Machine-learning estimates, not calculations

Calculations on Pm-3m TiIr3(111) on P63/mmc Ti(10-11) with estimated r2SCAN+rVV10 yield a work of separation (WoS) of 5.53 J/m^2.

With estimated r2SCAN+rVV10, we obtain for Mg2PN3 (100) on GaAs (100) a work of separation (WoS) of 0.9 J/m^2.

With estimated r2SCAN+rVV10, we obtain for P-6m2 WN(10-12) on P63/mmc MoSe2(0001) (remark: this method failed a lab check: work of separation) a work of separation (WoS) of 1.25 J/m^2.

Calculations on Im-3m Ir3Ge7(100) on Fm-3m BaS(100) with estimated r2SCAN+rVV10 (remark: this method failed a lab check: work of separation) yield a work of separation (WoS) of 0.78 J/m^2.

Calculations on P63/mmc Co(0001) on P-62m NaO(0001) with estimated r2SCAN+rVV10 (remark: this method failed a lab check: work of separation) yield a work of separation (WoS) of 1.66 J/m^2.

With estimated r2SCAN+rVV10, we obtain for TiAl (001) on Cu3TaSe4 (100) (remark: this method failed a lab check: work of separation) a work of separation (WoS) of 2.66 J/m^2.

With estimated r2SCAN+rVV10, we obtain for Pnma PbCl2(100) on R-3m SrNiF6(11-20) a work of separation (WoS) of 0.39 J/m^2.

With estimated r2SCAN+rVV10, we obtain for VIr3 (100) on Ag (100) a work of separation (WoS) of 3.61 J/m^2.

With estimated r2SCAN+rVV10, we obtain for I41/amd YVO4(100) on Pm-3m Ca3SnO(110) a work of separation (WoS) of 1 J/m^2.

With estimated r2SCAN+rVV10, we obtain for Hf2Ge (101) on Ru2B3 (10-12) a work of separation (WoS) of 4.45 J/m^2.

With estimated r2SCAN+rVV10, we obtain for LaBr3 (10-10) on RbTmS2 (0001) a work of separation (WoS) of 0.24 J/m^2.

Calculations on BaAg5 (0001) on BaMoO3 (111) with estimated r2SCAN+rVV10 yield a work of separation (WoS) of 2.06 J/m^2.